Fe4Rh2Pd3 in C2/m, #12 was studied in ML-DFT (r2SCAN), where its Drude plasma frequency equals 4.7 eV.
Al2Rh5B2O in P4/mbm was studied in ML-DFT (r2SCAN), where its Drude plasma frequency equals 3.9 eV.
Within ML-DFT (r2SCAN), Mg4ScZn3Ga4 in Imm2, #44 is found to have a Drude plasma frequency of 4.8 eV.
Al3Ge9Mo2Ir4 in P3212, #153 was studied in ML-DFT (r2SCAN), where its Drude plasma frequency equals 2.2 eV.